Output of a DFT surrogate for possibly hypothetical materials (not calculations)

According to ML-DFT-HSE06, Ni on Li's site in Li2O (Fm-3m) (remark: further charges may be stable) has a (-/0) charge transition level above the VBM of 5.72 eV.

At the ML-DFT-r2SCAN level, CuZrSe3 (C2/m) shows a plasma frequency of 1.98 eV.

At the ML-r2SCAN+rVV10 level, P-3m1 SrMg₂N₂(10-11) deposited on Pmmn CuTe(001) (remark: this method failed a lab check) shows a W_sep of 0.52 J m-2.

According to ML-r2SCAN+rVV10 with HSE06 band edges, an I4/mcm Ta₂Si(112)/R-3c TeO₃(01-12) Schottky contact (remark: this method failed a lab check) has an n-type Schottky barrier height of -0.19 eV.